Compound	Space group	System	Theory	Remark	E_vac − E_VBM [eV]
La3CrO6(BO3)	P63	(10-10) surface, from the bulk band edges	ML-DFT-HSE06	-	7.54
Mg₃O₂S	Cc, monoclinic	(021)-oriented surface, from the bulk band edges	ML-r²SCAN+rVV10	-	5.93
SmLuO₃	Pnma, orthorhombic	(101)-oriented surface, from the bulk band edges	ML-DFT-r2SCAN	4f levels left out	4.91
Cu₂PuCl₆	P2₁/c, monoclinic	(001)-oriented surface, from the bulk band edges	ML-DFT-HSE06	-	7.28
Be₁₅Cd₄Ni₃Hg₂Te₂₄	P4₂/mmc, tetragonal	(221)-oriented surface, from the bulk band edges	ML-DFT-r2SCAN	-	4.98
MgFeO₂	P2₁/c, monoclinic	(100)-oriented surface, from the bulk band edges	ML-r²SCAN+U	-	3.87
NaYSe₂	R-3m, rhombohedral	(10-14)-oriented surface, from the bulk band edges	ML-DFT-HSE06	-	5.52
LiSc(CN₂)₂	Pbcn, orthorhombic	(100)-oriented surface, from the bulk band edges	ML-DFT-HSE06	-	6.72
K₂Y₂CrW₃O₁₆	P-1, triclinic	(01-1)-oriented surface, from the bulk band edges	ML-DFT-HSE06	-	8.07
CaPbAc₂O₆	P2₁/c, monoclinic	(10-1)-oriented surface, from the bulk band edges	ML-DFT-r2SCAN	-	5.77
BaB₂O₄	Pbcn, orthorhombic	(010)-oriented surface, from the bulk band edges	ML-DFT-r2SCAN	-	6.38
Cu₂N₃	C2/m, monoclinic	(201)-oriented surface, from the bulk band edges	ML-DFT-HSE06	-	5.37